A fitted model's guesses for known or invented materials (not calculations):

Crystal & Space group & System & Method & Work function Φ [eV] \\
\hline
Nb$_5$Si$_4$ & Pnma, No. 62 & (301) surface & ML-r²SCAN & 4.3 \\
BaSb$_6$Si$_2$ & P4/mmm, No. 123 & (113) surface & ML-r²SCAN & 4.1 \\
PrH2In4 & Pnma & (100) surface & ML-r²SCAN & 3.9 \\
Rh$_2$SnSb & Pmn2$_1$, No. 31 & (010) surface & ML-r²SCAN & 4.6 \\